Surrogate-model predictions

When fcc copper(111) on top of zinc-blende boron nitride (100) is calculated with ML-predicted r2SCAN+rVV10 (remark: this method failed a lab check: work of separation), the ideal work of separation (W<sub>sep</sub>) is 2 J/m2.